# Estimates from a network trained on simulations for known or invented materials

Compound & Symmetry & System & Theory & Remark & Result \\
\hline
La$_{2}$Sc$_{2}$Ga$_{2}$Hg$_{3}$Ge$_{2}$ & P1, #1 & - & ML-r2SCAN & - & predicted E$_{gap}$ 0.00 eV \\
Sc$_{5}$Cu$_{4}$Ru & P4/mmm, #123 & - & ML-r2SCAN & - & bulk modulus B 104 GPa \\
Ba$_{2}$ZnN$_{2}$ & I4/mmm, #139 & H$_{i}$ & ML-DD-RSH-CAM & further charges may be stable & (+1/0) donor level above the valence band 1.64 eV \\
amorphous Zr75Ni25 oxynitride with 62% N & - & - & ML-r2SCAN+rVV10 & a learned potential made the glass & formation energy -2.07 eV atom⁻¹ \\